Calculated results with some random noise added

Crystal & Symmetry & Case & Functional & Remark & Result \\
\hline
monoclinic HfO2 & - & Sn on the Hf sublattice and the Lu_Hf substitutional defect on neighbouring sites & approximate HSE06 & - & energy gain upon Lu_Hf(0) + Sn_Hf(0) → Lu_Hf–Sn_Hf(0) 0.17 eV \\
HfZrO4 & Pc & vacant O site adjacent to the Ga-on-Hf substitution, an ordered alloy & approximate HSE06 & some electrons of Ga_Hf(-3) may be the host's own; the host may rearrange around Ga_Hf(-3) & pair binding energy for a Fermi level at the conduction band's bottom 1.01 eV \\
4H-SiC & - & As_Si substitutional defect as a nearest neighbour of an interstitial N atom & approximate HSE06 & N_i can rearrange into a lower defect & charge-neutral pair binding energy 1.53 eV \\